Estimates, from a fitted model

ML-estimated linear thermal expansivity [10⁻⁶/K]
Sn3(BiO3)4 = 7.4
V4CuB2O14 = 7.6
Li3Si2 = 22.4
YH2.61F0.29 = 14.5
Mn2W2O7 = 7.7
YGa12 = 18.4
O24Sb3Y11 = 9.1
Co0.99Zn0.01O = 12.7